Surrogate-model predictions

* film of CoAl(110) on anatase-structured TiO2(001): ML-estimated r2SCAN+rVV10 (remark: this method failed a lab check: a work of adhesion's change between two substrates) separation work 1.4 J m⁻²
* P6/mmm VB2(10-11) on P4/mmm CoPt(101): ML-estimated r2SCAN+rVV10 ideal work of separation (W_sep) 3.59 J m⁻²
* Ti(0001) on Pt-ended PtCoO2(0001) (delafossite structure): ML-estimated r2SCAN+rVV10 (remark: this method has passed no lab check, and failed one on pairs that react) separation work 7.88 J m⁻²
* Y2C(0001) on a KPrS2(10-14) substrate: ML-estimated r2SCAN+rVV10 (remark: this method failed a lab check: work of separation) ideal work of separation (W_sep) 0.96 J m⁻²